Machine-learning estimates, not calculations

ML-HSE06 run on CdTe (cadmium telluride), Li_{i}-Li_{i} finished: binding energy of the complex (neutral pair from neutral constituents, > 0 is attractive) = -0.29 eV
ML-estimated HSE06 run on monoclinic zirconia [P2_1/c], Na_{Zr}-H_{i} (remark: shallow levels aren't counted) finished: (+1/0) thermodynamic transition level above the valence band edge = 0.33 eV
estimated HSE06 run on HfO2 (hafnium oxide) [Pca2_1], Lu_{Hf}-Ta_{Hf} finished: binding energy of the complex ((Lu_{Hf}-Ta_{Hf})^-3 formed from Lu_{Hf}^-1 + Ta_{Hf}^-2, > 0 is attractive) = -0.07 eV
ML-estimated HSE06 run on α-alumina [R-3c], Si_{Al}-Te_{O} (remark: shallow levels aren't counted) finished: (+1/-1) thermodynamic transition level above the valence band edge = 6.61 eV
ML-estimated HSE06 run on 4H-silicon carbide, I_{C}-Sb_{Si} (remark: shallow levels aren't counted) finished: (+1/0) thermodynamic transition level above the valence band edge = 2.35 eV
ML-estimated HSE06 run on beta-silicon nitride, C_{Si}-Te_{N} finished: binding energy of the complex (EF at the VBM, > 0 is attractive) = 1.95 eV
ML-predicted HSE06 run on zircon-type hafnium silicate, Ge_{Hf}-Sn_{Si} finished: binding energy of the complex (EF at the VBM, > 0 is attractive) = 0.27 eV
estimated HSE06 run on ZnO (zinc oxide), Cu_{Zn}-Cu_{Zn} (remark: shallow levels aren't counted) finished: (0/-1) thermodynamic transition level below the conduction band edge = 0.03 eV
ML-estimated r2SCAN run on C [Fd-3m], As migration by the interstitial mechanism, diamond-cubic, charge +3 finished: migration barrier = 4 eV
estimated HSE06 run on hexagonal lanthanum oxide [P-3m1], Ge_{La}-I_{O} finished: binding energy of the complex ((Ge_{La}-I_{O})^+4 formed from Ge_{La}^+1 + I_{O}^+3, > 0 is attractive) = 0.94 eV
ML-estimated HSE06 run on zinc-blende GaSb [F-43m], vacancy of Ga next to interstitial Ni (remark: shallow levels aren't counted) finished: (0/-1) thermodynamic transition level above the valence band edge = 0.11 eV
surrogate r2SCAN run on SnO2 [P42/mnm], Ba migration by the vacancy mechanism, rutile, on Sn's site, paired with a vacancy of Sn, charge -6 finished: migration barrier = 3.01 eV
ML-estimated HSE06 run on MgO [Fm-3m], C on O's site next to N on O's site finished: binding energy of the complex (neutral pair from neutral constituents, > 0 is attractive) = 1.82 eV
ML-estimated HSE06 run on molybdenite (molybdenum disulfide) [P6_3/mmc], Li_{Mo}-Nb_{Mo} finished: binding energy of the complex ((Li_{Mo}-Nb_{Mo})^-3 formed from Li_{Mo}^-2 + Nb_{Mo}^-1, > 0 is attractive) = -0.69 eV
surrogate HSE06 run on InP (indium phosphide), Ca_{In}-F_{i} finished: binding energy of the complex (EF at the VBM, > 0 is attractive) = 0.77 eV
ML-HSE06 run on In2O3 [Ia-3], Na migration by the vacancy mechanism, bixbyite, on In's site, paired with a vacancy of In, charge -5 finished: migration barrier = 1.95 eV
surrogate HSE06 run on 2H-tungsten diselenide [P6_3/mmc], Ga_{W}-Mo_{W} finished: binding energy of the complex (EF at the CBM, > 0 is attractive) = -0.21 eV
ML-estimated r2SCAN run on ordered ferroelectric HZO, migration of the Mn interstitial, doubly positive finished: migration barrier = 2.33 eV
ML-predicted HSE06 run on monoclinic gallium oxide, Sn_{Ga}-Cl_{i} finished: binding energy of the complex (EF at the CBM, > 0 is attractive) = 0.62 eV
estimated HSE06 run on wurtzite beryllium oxide, Be-vacancy-assisted migration of Be-site Hf, net charge 0 finished: migration barrier = 2.44 eV
surrogate HSE06 run on wurtzite GaN [P63mc], interstitial Co next to interstitial Na (remark: shallow levels aren't counted) finished: (+2/0) thermodynamic transition level above the valence band edge = 3.14 eV
estimated HSE06 run on alpha-tin monoxide [P4/nmm], Ga_{Sn}-Cr_{i} (remark: shallow levels aren't counted) finished: (+2/+1) thermodynamic transition level above the valence band edge = 0.29 eV
ML-predicted HSE06 run on quartz (silica) [P3_221], V_{Si}-H_{i} finished: binding energy of the complex ((V_{Si}-H_{i})^+1 formed from V_{Si}^0 + H_{i}^+1, > 0 is attractive) = 1.47 eV
estimated r2SCAN run on Cu2O [Pn-3m], Br migration by the interstitial mechanism, cuprite, charge +3 finished: migration barrier = 0.75 eV
surrogate HSE06 run on Si (silicon), C_{i}-Ni_{i} (remark: shallow levels aren't counted) finished: (+1/0) thermodynamic transition level above the valence band edge = 0.18 eV